Output of a DFT surrogate (not calculations):

LaMg<sub>2</sub>MnGaP<sub>4</sub> in Cm, No. 8 by ML-HSE06 => predicted band gap 1.0 eV